Estimates for ideal, clean interfaces

formula & functional & remark & ideal work of separation [J/m^2] \\
\hline
FePd(001) on NaCl(100) & estimated r²SCAN+rVV10 & this method failed a lab check: work of separation & 0.89 \\
Sr$_{2}$Nb$_{2}$O$_{7}$(010) on PrScO$_{3}$(001) & estimated r²SCAN+rVV10 & - & 1.38 \\
Rh(111) on Ta$_{5}$Ge$_{3}$(110) & estimated r²SCAN+rVV10 & - & 5.32 \\
Ni(100) on RuGa$_{2}$(111) & estimated r²SCAN+rVV10 & this method failed a lab check: work of separation & 3.53 \\
Pt$_{2}$Ge(10$\bar{1}$0) on Ta(110) & estimated r²SCAN+rVV10 & - & 4.91 \\
PtGe$_{2}$(010) on YB$_{4}$(110) & estimated r²SCAN+rVV10 & - & 2.42 \\
B$_{13}$C$_{2}$(01$\bar{1}$2) on LaZn(110) & estimated r²SCAN+rVV10 & - & 3.5 \\
Cu$_{6}$Sn$_{5}$(100) on Ni$_{3}$Ge(110) & estimated r²SCAN+rVV10 & - & 3.26 \\
CuAu(101)–Sr-terminated SrVO$_{3}$(001) (cubic perovskite structure) interface & estimated r²SCAN+rVV10 & this method has passed no lab check, and failed one on pairs that react & 1.16 \\
RbAlF$_{4}$(001) on TiS$_{3}$(001) & estimated r²SCAN+rVV10 & - & 0.13 \\
cubic C(100) on GaP(110) & estimated r²SCAN+rVV10 & - & 3.56 \\
hexagonal Co(0001) on cubic HfO$_{2}$(111) & estimated r²SCAN+rVV10 & this method failed a lab check: work of separation & 1.12 \\
DyH$_{2}$(111) on CoGa(111) & estimated r²SCAN+rVV10 & - & 2.89 \\
Ti$_{6}$O(0001) on Ba$_{3}$Nb$_{2}$O$_{8}$(0001) & estimated r²SCAN+rVV10 & this method failed a lab check: work of separation & 1.25 \\
PbSe(110) on GeSe(001) & estimated r²SCAN+rVV10 & - & 0.44 \\
Al(111) on VB(001) & estimated r²SCAN+rVV10 & - & 3.79 \\
Rb$_{2}$PbCl$_{6}$(110) on AlAs(110) & estimated r²SCAN+rVV10 & - & 1.11 \\
Ta$_{4}$N$_{5}$(001) on ScN(100) & estimated r²SCAN+rVV10 & this method failed a lab check: work of separation & 2.15 \\
LaSF(101) on CaF$_{2}$(110) & estimated r²SCAN+rVV10 & - & 0.66 \\
Al(001)–Bi$_{2}$O$_{3}$($\bar{1}$01) (bismite structure) interface & estimated r²SCAN+rVV10 & this method failed a lab check: a work of adhesion's change between two substrates & 1.11 \\
LaMg(110) on V$_{5}$Si$_{3}$(100) & estimated r²SCAN+rVV10 & - & 2.79 \\
Cu(110) on Zr$_{3}$GeO$_{8}$(101) & estimated r²SCAN+rVV10 & this method failed a lab check: work of separation & 1.49 \\
P-6m2 NbN(10-10) on Pmn21 Ag3AsS4(010) & estimated r²SCAN+rVV10 & this method failed a lab check: work of separation & 0.56 \\
Ti$_{3}$AlC(111) on SnSe$_{2}$(0001) & estimated r²SCAN+rVV10 & this method failed a lab check: work of separation & 3.22 \\
Y$_{2}$BiO$_{2}$(001) on CaS(100) & estimated r²SCAN+rVV10 & this method failed a lab check: work of separation & 1.09 \\
YGe$_{3}$(010) on fcc Co(111) & estimated r²SCAN+rVV10 & - & 3.64 \\
Al(110) on Cu(100) & estimated r²SCAN+rVV10 & - & 2.65 \\
BiFeO$_{3}$(11$\bar{2}$0) on Ba$_{3}$V$_{2}$O$_{8}$(01$\bar{1}$2) & estimated r²SCAN+rVV10 & - & 1.34 \\
Y$_{3}$Ge$_{5}$(010) on Mg(0001) & estimated r²SCAN+rVV10 & - & 1.25 \\
P-62m TaN(11-20) on P6/mmm YSi2(10-10) & estimated r²SCAN+rVV10 & - & 1.88 \\
Ti$_{4}$O$_{5}$(101) on HfRu(100) & estimated r²SCAN+rVV10 & - & 4.45 \\
W$_{5}$Si$_{3}$(110) on MgNb$_{2}$O$_{6}$(010) & estimated r²SCAN+rVV10 & this method failed a lab check: work of separation & 1.85 \\